Learned estimates of DFT results for materials that may not exist (not simulated directly):

When Co3Rh4Pt2 (space group C2/m) is calculated with ML-r2SCAN meta-GGA, the E_f is -0.01 eV/atom.
When Hg3I2 (space group R-3m) is calculated with ML-r2SCAN+D4, the E_f is -0.23 eV/atom.
We ran ML-r2SCAN meta-GGA on Zn4Ru2Nb2Mn (space group P-1) and found that its E_f is -0.18 eV/atom.
When Tl2AmPO4 (space group P21) is calculated with ML-r2SCAN meta-GGA, the E_f is -2.14 eV/atom.